Machine-learning estimates, not calculations

compound	theory	remark	work of separation (WoS) [J/m²]
orthorhombic PtGe2 (110)/rhombohedral KLuS2 (10-14) interface	ML-predicted r2SCAN+rVV10	this method failed a lab check: work of separation	0.55
P6/mmm CoSn(0001) on Fm-3m Ac(111)	ML-predicted r2SCAN+rVV10	-	3.01